Formula	Method	Remark	Tensile modulus [GPa]
SiC:H glass (5 at.% Si, 66 at.% C and 29 at.% H, 2.568 g/cm3)	ML-r2SCAN+rVV10	a learned potential made the glass	338
InAsTeSe glass (atomic ratio In:As:Te:Se = 10:5:9:76)	ML-r2SCAN+rVV10	a learned potential made the glass	17.2
amorphous Zr52Hf32Ba16 oxide	ML-r2SCAN+rVV10	a learned potential made the glass	111
amorphous In57Si25Sn11Ga7 oxide	ML-r2SCAN+rVV10	a learned potential made the glass	98
Al–Hf–Ti–O glass (15.4 at.% Al, 11.8 at.% Hf, 8.6 at.% Ti and 64.1 at.% O)	ML-r2SCAN+rVV10	a learned potential made the glass	147
P–Si–O glass (18.5 at.% P, 11.8 at.% Si and 69.7 at.% O)	ML-r2SCAN+rVV10	a learned potential made the glass	56
amorphous Si56B30P14 oxide	ML-r2SCAN+rVV10	a learned potential made the glass	48.9
amorphous Si79Ca21 oxynitride with 50% N	ML-r2SCAN+rVV10	a learned potential made the glass	131
NiWBP glass (atomic ratio Ni:W:B:P = 39:21:15:25)	ML-r²SCAN	a learned potential made the glass; the modulus is about 15% above a fully relaxed glass's	161
non-crystalline FeSi (atomic ratio Fe:Si = 62:38, 2.315 g/cm3)	ML-r2SCAN+rVV10	a learned potential made the glass	190
Al–Si–Hf–O–N glass (27.1 at.% Al, 11.3 at.% Si, 2 at.% Hf, 44.1 at.% O and 15.5 at.% N)	ML-r2SCAN+rVV10	a learned potential made the glass	162
Al–Hf–O–N glass (30.7 at.% Al, 9.2 at.% Hf, 51.7 at.% O and 8.4 at.% N)	ML-r2SCAN+rVV10	a learned potential made the glass	165
amorphous Ti88Ni12 oxide	ML-r2SCAN+rVV10	a learned potential made the glass	123
non-crystalline MoZr (atomic ratio Mo:Zr = 84:16)	ML-r²SCAN	a learned potential made the glass; the modulus is about 15% above a fully relaxed glass's	135
non-crystalline ZrCuP (atomic ratio Zr:Cu:P = 69:12:19)	ML-r²SCAN	a learned potential made the glass; the modulus is about 15% above a fully relaxed glass's	103
amorphous W38Sn23Al22Si17 oxide	ML-r2SCAN+rVV10	a learned potential made the glass	60